Task: estimate the ML-r²SCAN result for YNiMgGe2 (I-4m2, no. 119).
Answer: ħω_p 3.91 eV

Q: What does ML-r²SCAN give for a neutral vacant oxygen site in As2Te2O11 (P-1, no. 2) (oxygen-rich environment)?
A: The formation energy E_f is 1.79 eV.

Task: estimate the ML-r2SCAN+rVV10 result for Ag(111) (Fm-3m)/HfS3(001) (P21/m) (remark: this method failed a lab check).
Answer: work of separation (WoS) 0.76 J m-2

Task: estimate the ML-r2SCAN+rVV10 with HSE06 band edges result for TaN(11-20) (P-6m2)/AlAsO4(10-12) (P3121), lattice match 2 (remark: this method failed a lab check).
Answer: Φ_Bn 1.21 eV